Approximate values from a learned model for possibly hypothetical materials (not first-principles results):

We ran ML-r2SCAN with HSE06 band edges on a film of BeAu on AlGaN$_2$(0001) (remark: this method failed a lab check) and found that its electron injection barrier is 1.26 eV. When a film of CuZn on N-terminated diamond(100) is calculated with ML-r2SCAN with HSE06 band edges (remark: this method failed a lab check), the electron injection barrier is 3.33 eV.